Output of a DFT surrogate (not calculations).

- Ni3Ge/O-terminated diamond(111): ML-r2SCAN meta-GGA interfacial energy σ -1.75 J/m2
- PtSn/c-BN(001): ML-r2SCAN meta-GGA interfacial energy σ 4.98 J/m2
- CoZn13 on ZnO(000-1): ML-r2SCAN meta-GGA interfacial energy σ 0.91 J/m2
- TaRh3/O-terminated diamond(001): ML-r2SCAN meta-GGA interfacial energy σ -1.30 J/m2
- V3Pt/AlSb(001): ML-r2SCAN meta-GGA interfacial energy σ 0.94 J/m2
- Au3Cu/3C-SiC(110): ML-r2SCAN meta-GGA interfacial energy σ 1.91 J/m2
- RhO2/Si(110), with N segregated at the interface: ML-r2SCAN meta-GGA interfacial energy σ -6.44 J/m2
- Hf5Si3 on Si(001), with segregated C: ML-r2SCAN meta-GGA interfacial energy σ 0.94 J/m2
- Zr3Co/BeTe(001): ML-r2SCAN meta-GGA interfacial energy σ -0.03 J/m2
- Mg/ZnTe(110): ML-r2SCAN meta-GGA interfacial energy σ -0.39 J/m2
- BaSi6/4H-SiC(0001): ML-r2SCAN meta-GGA interfacial energy σ 1.25 J/m2
- Ni2Si/O-terminated diamond(001): ML-r2SCAN meta-GGA interfacial energy σ -1.20 J/m2
- Ti3Ir/F-terminated diamond(110): ML-r2SCAN meta-GGA interfacial energy σ -3.63 J/m2
- IrSn2 on GaAs(110): ML-r2SCAN meta-GGA interfacial energy σ 0.94 J/m2
- ZrAl3/InGaP2(001): ML-r2SCAN meta-GGA interfacial energy σ 0.57 J/m2
- MnNi3/InAlP2(110): ML-r2SCAN meta-GGA interfacial energy σ 1.14 J/m2
- NiSi2/AlGaSb2(110): ML-r2SCAN meta-GGA interfacial energy σ 0.83 J/m2
- AuAl2 on ZnS(001): ML-r2SCAN meta-GGA interfacial energy σ 0.67 J/m2
- ScGa on SiGe(001): ML-r2SCAN meta-GGA interfacial energy σ -0.06 J/m2
- MgY on AlN(0001): ML-r2SCAN meta-GGA interfacial energy σ 1.05 J/m2
- Hf2Ni/InGaAs2(001): ML-r2SCAN meta-GGA interfacial energy σ -0.14 J/m2
- Zr3Si2/diamond(111): ML-r2SCAN meta-GGA interfacial energy σ 3.18 J/m2
- Hf2Ga/BP(001): ML-r2SCAN meta-GGA interfacial energy σ 0.75 J/m2
- V2AlC/SiGe(110): ML-r2SCAN meta-GGA interfacial energy σ 0.64 J/m2
- NiB/c-BN(110): ML-r2SCAN meta-GGA interfacial energy σ 3.70 J/m2
- Ni2Ga3 on GaP(001): ML-r2SCAN meta-GGA interfacial energy σ 1.19 J/m2
- CaAl2 on AlAs(110): ML-r2SCAN meta-GGA interfacial energy σ 0.24 J/m2
- AuCu/InP(110): ML-r2SCAN meta-GGA interfacial energy σ 0.68 J/m2
- HfMo2 on CdS(000-1): ML-r2SCAN meta-GGA interfacial energy σ -0.30 J/m2
- PdGe/ZnO(000-1): ML-r2SCAN meta-GGA interfacial energy σ 1.30 J/m2
- Ni3Si on O-terminated diamond(110): ML-r2SCAN meta-GGA interfacial energy σ 0.56 J/m2
- ZrC/CdSe(10-10): ML-r2SCAN meta-GGA interfacial energy σ 0.16 J/m2